Zn$_{2}$AlTeAs$_{3}$ in Pmma was studied in ML-DFT (r2SCAN), where its incompressibility equals 59 GPa. Ni$_{2}$InLa$_{4}$Ge in R3m was studied in ML-DFT (PBEsol), where its incompressibility equals 52 GPa.